# Values estimated by a neural network for possibly hypothetical materials

We ran an ML model of the study of a defect (r2SCAN, against HSE06's band edges) on Ir on Si's site in SiC [P63mc] (remark: further charges may be stable) and found that its defect formation energy (DFE) with EF at the center of the band gap, under defect-favoring growth conditions is 4.83 eV.
We ran ML-r2SCAN+rVV10 with HSE06 band edges on U vacancy in K2BaUSe4 [P2/m] (in the growth that favours it most) (remark: further charges may be stable) and found that its formation energy with the Fermi level at midgap is 2.18 eV.